Fe₃V₂O₁₀ [C2/m, monoclinic] was studied in ML-r2SCAN+rVV10, where its predicted least direct gap equals 0.50 eV. RbAg5I6 [C2/m] was studied in ML-r2SCAN+rVV10, where its predicted least direct gap equals 2.09 eV. LiAlB₄C₄ [Cmce, orthorhombic] was studied in ML-HSE06, where its predicted least direct gap equals 1.84 eV. EuGa₂I₆ [R3, rhombohedral] was studied in ML-HSE06, where its predicted least direct gap equals 2.84 eV. Mn₂ZnO₃F₃ [Pmm2, orthorhombic] was studied in ML-HSE06, where its predicted least direct gap equals 2.36 eV. MgVO(PO₄) [C2/c, monoclinic] was studied in ML-r2SCAN+U, where its predicted least direct gap equals 1.29 eV. Within ML-HSE06, KBaCoH₆ [F-43m, cubic] is found to have a predicted least direct gap of 4.22 eV. Sr₂YTlO₅ [P-42₁m, tetragonal] was studied in ML-r2SCAN+U, where its predicted least direct gap equals 1.94 eV. Within ML-HSE06, ScPS₃ [P-31m, trigonal] is found to have a predicted least direct gap of 2.31 eV. Fr₄Sr₄As₃P [P4/nmm, tetragonal] was studied in ML-r2SCAN+rVV10, where its predicted least direct gap equals 1.11 eV. Within ML-HSE06, Cs₃KCe₂S₆ [C2/m, monoclinic] is found to have a predicted least direct gap of 2.38 eV. Within ML-HSE06, Co₃B₇O₁₃I [F-43c, cubic] is found to have a predicted least direct gap of 4.60 eV. CeNiO3 [Pnma] was studied in ML-r2SCAN+U, where its predicted least direct gap equals 1.46 eV. Within ML-HSE06, RbAl2GeAs [P63mc] is found to have a predicted least direct gap of 0.98 eV. Within ML-r2SCAN, LiAl₂SbO₆ [R3, rhombohedral] is found to have a predicted least direct gap of 4.59 eV. Within ML-GW (G0W0 from r2SCAN), Mg₂MoO₄(TeO₃) [P2₁, monoclinic] is found to have a predicted least direct gap of 6.19 eV. Within ML-HSE06, CePbAt₆ [P-1, triclinic] is found to have a predicted least direct gap of 1.44 eV. Within ML-r2SCAN, Rb3Pa3V3Hg2GeO19 [P21/c] is found to have a predicted least direct gap of 0.82 eV. Within ML-HSE06, AgNiPdF₅ [Imma, orthorhombic] is found to have a predicted least direct gap of 2.69 eV. Within ML-GW (G0W0 from r2SCAN), CuMg2NiS4 [I-42m] is found to have a predicted least direct gap of 1.14 eV. Within ML-r2SCAN, Ge₃RuPt₂O₁₂ [P-6m2, hexagonal] is found to have a predicted least direct gap of 0.54 eV. Na2Ni3SnO6 [C2/m] was studied in ML-HSE06, where its predicted least direct gap equals 4.00 eV. Within ML-HSE06, LaAg₃Se₃ [R-3, rhombohedral] is found to have a predicted least direct gap of 1.82 eV. Within ML-r2SCAN, ZrAs₂O₅ [C2/c, monoclinic] is found to have a predicted least direct gap of 3.70 eV.